A machine-learned model estimated all of the following values to approximate the stated functional; they are not calculations or measurements. Some random noise has been added.

Surrogate r2SCAN predicts the segregation energy (best interface site versus semiconductor bulk, negative values favour pile-up) for an interface between TiPt3 and Si(001) containing Ge on a host lattice site (remark: an idealized interface) to be 0.1 eV.
The entry for substitutional S on the Si site at the boundary between Si(110) and a film of Ru (remark: an idealized interface) records the surrogate r2SCAN segregation energy (dopant energy at the best interface site minus that inside the semiconductor) as -2.01 eV.
With exchange and correlation described by surrogate HSE06, the pair binding energy (neutral charge states, negative if unbound) for the Nb_Ge substitutional defect with Na on the Si sublattice as its nearest neighbour in SiGe, ordered as zinc blende (the real alloy is random) is about 2.7 eV.
At the surrogate HSE06 level, the association energy (energy released on pairing, with all species neutral) for a complex of one Sb atom in place of a host Si atom and Mn on the Ge sublattice at nearest-neighbour separation in SiGe (F-43m) is 1.9 eV.
Checked the surrogate HSE06 overall binding energy for the BiSiV complex in germanium (remark: all defects neutral) and got 1.9 eV.
The surrogate HSE06 number for the pairwise binding energy of a defect pair in HfO2 (P21/c) with a single S atom replacing O next to the Mo interstitial (remark: all defects neutral) is 0.55 eV.
Surrogate r2SCAN segregation energy for the Gd3Si5/Ge(111) interface with Ta at an interstitial site (remark: an idealized interface): about -3.5 eV.
At the surrogate HSE06 level, the binding energy (energy released when two neutral defects form a neutral pair) for SiGe (F-43m) containing Co on the Si sublattice and Cr at a site normally held by Ge as nearest neighbours is 1.4 eV.
Evaluating the interface segregation energy (lowest-energy interface site minus semiconductor bulk site) for La on Ge(110) with an interstitial C atom at the interface (remark: an idealized interface) with surrogate r2SCAN gives -2.5 eV.
Our surrogate r2SCAN estimate of the segregation energy (best interface site versus semiconductor bulk, negative values favour pile-up) for Sb occupying one Si site located at the Si(110)/Ru boundary (remark: an idealized interface) is -0.7 eV.
Density functional theory with surrogate r2SCAN puts the segregation energy (final minus initial energy as the dopant leaves the semiconductor interior for the best interface site) for V3Pd on Ge(110) with an interstitial Cu atom at the interface (remark: an idealized interface) at -1.4 eV.
With the surrogate HSE06 functional, the interstitial trapping energy (energy before capture minus energy after, neutral charge states throughout) for a single Fe interstitial trapped by the vacancy-dopant cluster PV in Ge (Fd-3m) works out to 3.73 eV.
Estimated binding energy (energy released when two neutral defects form a neutral pair) for substitutional Sn paired with the Na interstitial at nearest-neighbour distance in diamond (surrogate HSE06): -0.1 eV.
